Zn5Cd6Ge3Sb6P16 (space group P-1) / ML-r2SCANh (remark: without LO-TO splitting) / highest zone-center phonon 397 cm-1